Estimated by a model fitted to DFT

ML-r2SCAN+rVV10 run on Pm-3m TiRe(100) on P4/mmm CuAu(101) finished: interface separation energy = 3.63 J/m²
ML-r2SCAN+rVV10 run on W2C(111) [Pbcn]/Sr3GeO(010) [Pnma] interface (remark: this method failed a lab check: work of separation) finished: interface separation energy = 2.01 J/m²